These calculated values have been blurred a little, so none is exact

diamond-cubic Ge, substitutional Sn neighboring F in an interstitial position (Sn_Ge–F_i) | approximate DFT-HSE06 | binding energy (positive if they attract) (between neutral defects): 0.67 eV
monoclinic HfO2 (P21/c), Ba on Hf's site next to interstitial H | approximate DFT-HSE06 (remark: the host may rearrange around Ba_Hf(0)) | binding energy (positive if they attract) (between neutral defects): 4.44 eV
Si2N2O (Cmc21), vacancy of N next to a vacancy of Si | approximate DFT-HSE06 (remark: v_N–v_Si can rearrange into a lower defect; v_N can rearrange into a lower defect; a lower state of v_Si(+1) may be missing; v_Si can rearrange into a lower defect) | binding energy (positive if they attract) (v_N(+1) + v_Si(+1) → v_N–v_Si(+2)): 2.03 eV
C (Fd-3m), substitutional Ge neighboring substitutional P (Ge_C–P_C) | approximate DFT-HSE06 | binding energy (positive if they attract) (between neutral defects): -1.45 eV
hexagonal La2O3, substitutional F impurity at the O site neighboring the O self-interstitial (F_O–O_i) | approximate DFT-HSE06 (remark: the host may rearrange around F_O–O_i(-3)) | binding energy (positive if they attract) (F_O(-1) + O_i(-2) → F_O–O_i(-3)): 1.23 eV
diamond cubic Si, substitutional Ga neighboring H in an interstitial position (Ga_Si–H_i) | approximate DFT-HSE06 | binding energy (positive if they attract) (Ga_Si(-1) + H_i(+1) → Ga_Si–H_i(0)): 1.02 eV
α-GaN, substitutional C impurity at the N site neighboring a substitutional O impurity at the N site (C_N–O_N) | approximate DFT-HSE06 | binding energy (positive if they attract) (C_N(-1) + O_N(+1) → C_N–O_N(0)): 0.65 eV
HfZrO4 (Pc), substitutional F impurity at the O site neighboring a substitutional Ti impurity at the Hf site (F_O–Ti_Hf), long-range-ordered alloy | approximate DFT-HSE06 | binding energy (positive if they attract) (F_O(+1) + Ti_Hf(-2) → F_O–Ti_Hf(-1)): 1.14 eV